Machine-learning estimates, not calculations

compound & method & remark & work of separation [J/m²] \\
\hline
film of hexagonal Tb(10-11) on cubic TaN(100) & surrogate r²SCAN+rVV10 & - & 2.83 \\
film of orthorhombic YGe$_{3}$(010) on tetragonal ZrH$_{2}$(101) & surrogate r²SCAN+rVV10 & - & 2.18 \\
Fm-3m Fe3Al(100) on Fd-3m Ge(100) & surrogate r²SCAN+rVV10 & this method failed a lab check: work of separation & 3.33 \\
La(111) on TaN(10−11) (ε-TaN structure) & surrogate r²SCAN+rVV10 & this method has passed no lab check, and failed one on pairs that react & 2.97 \\
film of monoclinic NbSb$_{2}$(20-1) on cubic CoSi$_{2}$(111) & surrogate r²SCAN+rVV10 & - & 1.74 \\
Co(0001)–Ta$_{2}$O$_{5}$(111) (B-type pentoxide type) interface & surrogate r²SCAN+rVV10 & this method failed a lab check: a work of adhesion's change between two substrates & 1.23 \\
Im-3m V(110) on Pm-3n Nb3Pt(110) & surrogate r²SCAN+rVV10 & - & 4.92 \\
P63/mmc Ti2AlN(0001) on Fd-3m C(100) & surrogate r²SCAN+rVV10 & this method failed a lab check: work of separation & 6.07 \\
film of orthorhombic Ag$_{3}$PSe$_{4}$(010) on tetragonal AgAlSe$_{2}$(101) & surrogate r²SCAN+rVV10 & - & 0.37 \\
film of hexagonal LaGa$_{2}$(0001) on B2 TbMg(100) & surrogate r²SCAN+rVV10 & - & 2.38 \\
Fm-3m InTe(100) on C2/m TiO(20-1) & surrogate r²SCAN+rVV10 & - & 1.48 \\
Pm-3m Ba3SnO(100) on Pnma Ru2Si(100) & surrogate r²SCAN+rVV10 & - & 2.65 \\
P-62m Pd2Si(0001) on Pmmn Cu3Ge(001) & surrogate r²SCAN+rVV10 & - & 2.47 \\
film of rhombohedral Bi(01-15) on rhombohedral SmSI(0001) & surrogate r²SCAN+rVV10 & this method failed a lab check: work of separation & 0.23 \\
film of cubic RbI(110) on monoclinic BiVO$_{4}$(010) & surrogate r²SCAN+rVV10 & - & 0.35 \\
film of orthorhombic BaAg$_{2}$(011) on hexagonal Cd(0001) & surrogate r²SCAN+rVV10 & - & 1.1 \\
film of tetragonal Mo$_{2}$B(001) on L12 HfIr$_{3}$(100) & surrogate r²SCAN+rVV10 & - & 6.88 \\
film of orthorhombic Pt$_{3}$Ge$_{2}$(001) on cubic ZrIr$_{3}$(100) & surrogate r²SCAN+rVV10 & - & 3.86 \\
Ca(001) on B-ended MoB2(0001) (rhombohedral MoB2 structure) & surrogate r²SCAN+rVV10 & this method has passed no lab check, and failed one on pairs that react & 2.96 \\
film of orthorhombic Pd$_{3}$B(001) on trigonal Sb$_{2}$Te(0001) & surrogate r²SCAN+rVV10 & - & 1.43 \\
Cu$_{3}$Au(111)–MgO(110) (rock salt type) interface & surrogate r²SCAN+rVV10 & this method failed a lab check: a work of adhesion's change between two substrates & 1.55 \\
film of β-W(100) on tetragonal Cu$_{2}$CdSnS$_{4}$(001) & surrogate r²SCAN+rVV10 & this method failed a lab check: work of separation & 2.88 \\
film of cubic ScAl$_{3}$(100) on hexagonal Zn(0001) & surrogate r²SCAN+rVV10 & - & 1.71 \\
film of orthorhombic Co$_{2}$Si(101) on rhombohedral CuRhO$_{2}$(10-14) & surrogate r²SCAN+rVV10 & this method failed a lab check: work of separation & 3.28 \\
film of cubic Ir$_{3}$Ge$_{7}$(110) on B2 TiRe(110) & surrogate r²SCAN+rVV10 & - & 4.26 \\
film of fcc Co(100) on tetragonal CsAuCl$_{3}$(112) & surrogate r²SCAN+rVV10 & this method failed a lab check: work of separation & 1.75 \\
film of orthorhombic Cu$_{2}$SnTe$_{3}$(101) on tetragonal TiGa$_{3}$(001) & surrogate r²SCAN+rVV10 & - & 1.58 \\
film of hexagonal TiB$_{2}$(0001) on L12 VIr$_{3}$(110) & surrogate r²SCAN+rVV10 & - & 6.62 \\
film of hexagonal SrAg$_{5}$(0001) on tetragonal TiSb$_{2}$(110) & surrogate r²SCAN+rVV10 & - & 1.92 \\
film of monoclinic MoO$_{2}$(10-1) on orthorhombic SiS$_{2}$(100) & surrogate r²SCAN+rVV10 & this method failed a lab check: work of separation & 0.19 \\
film of pyrochlore Bi$_{2}$Ru$_{2}$O$_{7}$(100) on fcc Ag(111) & surrogate r²SCAN+rVV10 & - & 1.14 \\
Y(0001) on TaN-ended Ta2N(10−11) (ε-Fe2N structure) & surrogate r²SCAN+rVV10 & this method has passed no lab check, and failed one on pairs that react & 3.1 \\